Surrogate-model predictions

Pb(001) deposited on wurtzite-type AlN(10$\bar{1}$0) by estimated r2SCAN+rVV10 (remark: this method failed its lab check) → interface separation energy 0.95 J/m²
I41md NbAs(103) on I4/mmm VNi3(001) by estimated r2SCAN+rVV10 → work of separation per unit area 3.63 J/m²
IrAs$_{3}$(100) on a SnF$_{3}$(100) substrate by estimated r2SCAN+rVV10 → work of separation per unit area 0.4 J/m²
NdN(100) on a Tm$_{2}$O$_{2}$S(01$\bar{1}$1) substrate by estimated r2SCAN+rVV10 → work of separation per unit area 1.56 J/m²